## SrLaPt₂P₂ (space group P-3m1, no. 164)
ML-DFT (r2SCAN) results
estimated E_gap: 0.00 eV